# Machine-learning estimates for known or invented materials (not first-principles results)

[ML-r²SCAN+rVV10] C₁₁H₁₈CdO₁₀ (No. 2): distance to the next conduction band = 0.13 eV
[ML-r2SCAN] Na₃TmTl₂Te₆O₂₄ (No. 70): distance to the next conduction band = 1.37 eV
[ML-r²SCAN+rVV10] C₁₂H₁₂Cl₄N₂O₄ (No. 15): distance to the next conduction band = 0.01 eV
[ML-r²SCAN+rVV10] Sr₂SnGeTe₂S₂ (No. 25): distance to the next conduction band = 0.38 eV
[ML-r²SCAN+rVV10] SrLaAlS₄ (No. 63): distance to the next conduction band = 1.07 eV
[ML-r2SCAN] CsBe₂(AlO₃)F₂ (No. 155): distance to the next conduction band = 1.77 eV
[ML-r²SCAN+rVV10] ZnF₂ (No. 137): distance to the next conduction band = 3.86 eV
[ML-r2SCAN] Pb3Ho2Sn3S12 (Pmc21): distance to the next conduction band = 0.19 eV
[ML-r²SCAN+rVV10] Se3PoICl6 (P3m1): distance to the next conduction band = 0.20 eV
[ML-r²SCAN+rVV10] C₁₇H₁₃ClFNaS₃ (No. 2): distance to the next conduction band = 0.09 eV
[ML-r2SCAN] KAs₃O₈ (No. 11): distance to the next conduction band = 1.17 eV
[ML-r2SCAN] GaCuSiAu2F12 (Cm): distance to the next conduction band = 1.43 eV
[ML-r2SCAN] Rb6BaSr2Cr6O24 (R-3m): distance to the next conduction band = 0.00 eV
[ML-r²SCAN+rVV10] CsCoAsS₄ (No. 140): distance to the next conduction band = 0.06 eV
[ML-r2SCAN] GaB15Se16 (C2/c): distance to the next conduction band = 0.08 eV
[ML-r²SCAN+rVV10] beta-BaZrF₆: distance to the next conduction band = 0.01 eV
[ML-r²SCAN+rVV10] Cs2RuBr6 (Fm-3m): distance to the next conduction band = 0.14 eV
[ML-r2SCAN] Rb₂SeO₃ (No. 14): distance to the next conduction band = 0.01 eV
[ML-r2SCAN] RaCeF₆ (No. 166): distance to the next conduction band = 0.04 eV
[ML-r²SCAN+rVV10] In₂BiP (No. 122): distance to the next conduction band = 1.36 eV
[ML-r2SCAN] Zn₂SiTe₄ (No. 121): distance to the next conduction band = 0.80 eV
[ML-r²SCAN+rVV10] Na₂ZrAt₆ (No. 148): distance to the next conduction band = 0.04 eV
[ML-r²SCAN+rVV10] (C₁₀H₁₀N₂I)(PBr₆) (No. 42): distance to the next conduction band = 0.02 eV
[ML-r2SCAN] RbTlTe5 (Cm): distance to the next conduction band = 0.58 eV